Surrogate-model predictions

[estimated HSE06] zinc-blende GaP in F-43m, In on Ga's site next to Zn on Ga's site: complex binding energy (p-type limit, E_F = E_v, energy released on pairing) = 0.01 eV
[surrogate HSE06] α-quartz GeO2 in P3121, Si on Ge's site next to Zn on Ge's site: complex binding energy (E_F = E_v + E_g/2, energy released on pairing) = 0.16 eV
[surrogate HSE06] baddeleyite-type HfO2, complex formed by scandium substituting for hafnium and silicon substituting for hafnium (Sc_Hf–Si_Hf): complex binding energy (Fermi level at the host's own trapped hole's level, energy released on pairing) = 0.48 eV
[ML-HSE06] GaN, complex formed by carbon substituting for gallium and an interstitial lithium atom (C_Ga–Li_i): complex binding energy ((C_Ga–Li_i)⁰ formed from C_Ga⁺ + Li_i⁺ + 2 e⁻, energy released on pairing) = 0.95 eV
[ML-predicted HSE06] β-Si3N4, complex formed by indium substituting for silicon and titanium substituting for silicon (In_Si–Ti_Si): complex binding energy ((In_Si–Ti_Si)⁺ formed from In_Si⁺ + Ti_Si⁰, energy released on pairing) = 0.16 eV
[ML-estimated HSE06] alpha-quartz SiO2 in P3221, complex formed by a silicon monovacancy and an interstitial potassium atom (V_Si–K_i): complex binding energy ((V_Si–K_i)³⁻ formed from V_Si⁴⁻ + K_i⁺, energy released on pairing) = 5.21 eV
[ML-predicted HSE06] AlN, complex formed by sulfur substituting for nitrogen and yttrium substituting for aluminum (S_N–Y_Al): complex binding energy (E_F = E_v + E_g/2, energy released on pairing) = -0.08 eV
[ML-HSE06] GaAs, complex formed by oxygen substituting for arsenic and yttrium substituting for gallium (O_As–Y_Ga): complex binding energy (E_F = E_v + E_g/2, energy released on pairing) = 0.97 eV